# Output of a DFT surrogate

Compound & Method & Remark & Separation work [J/m^2] \\
\hline
Cmcm TaB(001) on P6222 CrSi2(10-10) & ML-r2SCAN+rVV10 & this method failed a lab check & 4.54 \\
I-42d CuInS$_2$(101) covered by I4/mmm Pt$_2$Si(101) & ML-r2SCAN+rVV10 & this method failed a lab check & 1.26 \\
P-3m1 La$_2$O$_2$S(0001) covered by Pm-3m ZrRh$_3$(111) & ML-r2SCAN+rVV10 & this method failed a lab check & 1.75 \\
P-4m2 AlInAs2(100) [zincblende (110)] on Fm-3m ZrO2(111), fit 2 & ML-r2SCAN+rVV10 & this method failed a lab check & 0.85 \\
Fd-3m PrMg2(110) on R-3m LiPb(11-20) & ML-r2SCAN+rVV10 & this method failed a lab check & 1.53 \\
Pa-3 RuSe$_2$(100) covered by Pmmm KAuO$_2$(010) & ML-r2SCAN+rVV10 & this method failed a lab check & 0.34 \\
Pnma FeB(110) covered by Pnma Ca$_3$AsN(110) & ML-r2SCAN+rVV10 & this method failed a lab check & 1.82 \\
I4/mmm ZrAl$_3$(001) covered by P4$_2$/mnm IrO$_2$(110) & ML-r2SCAN+rVV10 & this method failed a lab check & 4.33 \\